Estimates, from a fitted model

The ML-estimated Young's modulus E characteristic of Hf₃Si₀.₁₆Ge₀.₈₄C₂ (space group P6₃/mmc) is 310 gigapascals.